AsZn6Ge2 [P-62m] by ML-r2SCAN meta-GGA => least unscreened plasma energy over polarisations 4.12 eV
Ta3Nb2Ga [P4/mmm] by ML-r2SCAN meta-GGA => least unscreened plasma energy over polarisations 3.54 eV
Zr4RhNi2 [Cmcm] by ML-r2SCAN meta-GGA => least unscreened plasma energy over polarisations 2.25 eV
Sc3Co4 [C2/m] by ML-r2SCAN meta-GGA => least unscreened plasma energy over polarisations 1.84 eV
Hf6GaPb [Fm-3m] by ML-r2SCAN meta-GGA => least unscreened plasma energy over polarisations 3.35 eV
Hf2ZnB2 [Cmmm] by ML-r2SCAN meta-GGA => least unscreened plasma energy over polarisations 3.49 eV
Ta4Cr21Mo7 [P-31c] by ML-r2SCAN meta-GGA => least unscreened plasma energy over polarisations 1.93 eV
Ca2Au3Ga4Al [P-4m2] by ML-r2SCAN meta-GGA => least unscreened plasma energy over polarisations 4.91 eV
ordered Zn0.75Mg0.25Ag [P4/mmm] by ML-r2SCAN meta-GGA => least unscreened plasma energy over polarisations 8.55 eV
Ga2CsZn7 [P3m1] by ML-r2SCAN meta-GGA => least unscreened plasma energy over polarisations 2.73 eV
Mg2Rh5SiB2 [P4/mbm] by ML-r2SCAN meta-GGA => least unscreened plasma energy over polarisations 2.66 eV
TiFeCoNiB4 [P4/mmm] by ML-r2SCAN meta-GGA => least unscreened plasma energy over polarisations 2.32 eV
LaTb7Zr2Hg7 [Amm2] by ML-r2SCAN meta-GGA => least unscreened plasma energy over polarisations 1.61 eV
VIn2Ag2Ru [I-4m2] by ML-r2SCAN meta-GGA => least unscreened plasma energy over polarisations 2.38 eV
Mn7CrMoC5 [P4mm] by ML-r2SCAN meta-GGA => least unscreened plasma energy over polarisations 1.38 eV
Ba7Hf3Zr3Sn3Pd5 [I4/mmm] by ML-r2SCAN meta-GGA => least unscreened plasma energy over polarisations 0.60 eV
Sc4Pt3Ge [Pmmm] by ML-r2SCAN meta-GGA => least unscreened plasma energy over polarisations 4.27 eV
SrMg2Zn2Ir2 [R-3m] by ML-r2SCAN meta-GGA => least unscreened plasma energy over polarisations 2.92 eV
La3Y13 [Amm2] by ML-r2SCAN meta-GGA => least unscreened plasma energy over polarisations 1.74 eV
Zr3SN2 [C2] by ML-r2SCAN meta-GGA => least unscreened plasma energy over polarisations 2.42 eV
Ac16Sb3Te8AsS4 [Immm] by ML-r2SCAN+rVV10 => least unscreened plasma energy over polarisations 2.44 eV
Sr2AlAg3Sn4 [P-4m2] by ML-r2SCAN meta-GGA => least unscreened plasma energy over polarisations 1.79 eV
TaSi3 [Pmmn] by ML-r2SCAN meta-GGA => least unscreened plasma energy over polarisations 2.76 eV
Nb3W2Mo [Cmcm] by ML-r2SCAN meta-GGA => least unscreened plasma energy over polarisations 7.02 eV
InNbS2 [P-6m2] by ML-r2SCAN meta-GGA => least unscreened plasma energy over polarisations 2.43 eV
NiRh3Pt2 [P4/mmm] by ML-r2SCAN meta-GGA => least unscreened plasma energy over polarisations 5.94 eV
LaAgSb2 [P4/nmm] by ML-r2SCAN+rVV10 => least unscreened plasma energy over polarisations 1.20 eV
La2Au7Al3 [P2/m] by ML-r2SCAN meta-GGA => least unscreened plasma energy over polarisations 4.21 eV
WV2B2 [Immm] by ML-r2SCAN meta-GGA => least unscreened plasma energy over polarisations 3.80 eV
Y2AuIr4Sn3 [P-4m2] by ML-r2SCAN meta-GGA => least unscreened plasma energy over polarisations 2.75 eV
Ba6Hf2NbCo2Ir4 [Pmmm] by ML-r2SCAN meta-GGA => least unscreened plasma energy over polarisations 1.12 eV
Zr3Sn [I4/mmm] by ML-r2SCAN meta-GGA => least unscreened plasma energy over polarisations 3.51 eV